# Estimates from a network trained on simulations for possibly hypothetical materials (not calculations)

Crystal, Theory, Remark, Schottky barrier Φn [eV]
In(001)–1L MoS2 interface, ML-r2SCAN+rVV10 with HSE06 band edges, this method failed a lab check, 0.34
monolayer h-BN on CoSi2(111), ML-r2SCAN+rVV10 with HSE06 band edges, this method failed a lab check, 3.82
CuZn(110)–1L GaSe interface, ML-r2SCAN+rVV10 with HSE06 band edges, this method failed a lab check, 0.97
NiSi2(111)–1L InSe interface, ML-r2SCAN+rVV10 with HSE06 band edges, this method failed a lab check, 0.48
Ga(010)–1L WSi2N4 interface, ML-r2SCAN+rVV10 with HSE06 band edges, this method failed a lab check, 1.43
1T-TaSe2–1L ZrSe2 interface, ML-r2SCAN+rVV10 with HSE06 band edges, this method failed a lab check, 0.26
monolayer GaTe on ZrC(100), ML-r2SCAN+rVV10 with HSE06 band edges, this method failed a lab check, 0.49
Tl(0001)–1L ZrSe2 interface, ML-r2SCAN+rVV10 with HSE06 band edges, this method failed a lab check, 0.21